Learned estimates of DFT results (not calculations).

cubic Ho3Ni6Si2 in No. 229
functional: ML-DFT (r2SCAN)
remark: 4f levels left out
estimated energy band gap: 0.0 eV